Values estimated by a neural network for known or invented materials:

Nb₂O₅-ZrO₂ glass (molar ratio 66.7:33.3) by ML-r²SCAN (remark: a learned potential made the glass) → static dielectric constant 23.4
SiO₂-Al₂O₃-In₂O₃ glass (molar ratio 61.1:25:13.9) by ML-r²SCAN (remark: a learned potential made the glass) → static dielectric constant 7.34
Al₂O₃-TiO₂-La₂O₃ glass (molar ratio 49.6:40:10.4) by ML-r²SCAN (remark: a learned potential made the glass) → static dielectric constant 14.8
As₄₄Ba₃₂Sb₂₄ glass by ML-r²SCAN (remark: a learned potential made the glass) → static dielectric constant 22.3